Read every value below as a machine-learned estimate of what the stated method would give, not as a calculation or measurement. Some random noise has been added.

Result for the complex formed when one Na atom in an interstitial position joins the N4V cluster in Si, ML-HSE06 hybrid DFT level, attachment energy (one extra neutral interstitial joining a neutral cluster, positive if bound): 3.3 eV.
In ML-HSE06 hybrid DFT, the complex binding energy (positive if bound) for neutral pair from neutral constituents associated with the complex formed by Al-site Zn and a F interstitial in θ-Al₂O₃ is about 0.6 eV.
This section concerns interstitial Zn adjacent to interstitial Zr in zinc-blende indium phosphide (F4̄3m), whose binding energy of the complex (neutral defects, isolated defects minus complex) in ML-HSE06 hybrid DFT is 0.5 eV.
For the Fe interstitial adjacent to the F interstitial in ferroelectric orthorhombic hafnium dioxide, the binding energy of the complex (positive if bound) for neutral defects expected from ML-HSE06 hybrid DFT is about 5.0 eV.
At the ML-r2SCAN meta-GGA level, the segregation energy for one N atom in an interstitial position located at the Ge (110)/NbSi2 boundary (remark: an idealized interface) is -3.0 eV.
Estimated binding energy (positive if they attract) (between neutral defects) for a S_C-Sr_C pair in cubic diamond (C) (ML-HSE06 hybrid DFT): 3.8 eV.
The short answer is that the ML-r2SCAN+rVV10 work of separation for the La (001)/GaN (11-20) boundary decorated with C at an areal density of 13.2 nm^-2 (remark: this method failed its lab check) is about 1.35 J m-2.
